Estimated by a model fitted to DFT

* wurtzite GaN, nearest-neighbor pair of a F_N substitution and C substituting for Ga: surrogate HSE06 (remark: shallow levels aren't counted) +3/+1 transition level relative to the CBM (downward) 1.22 eV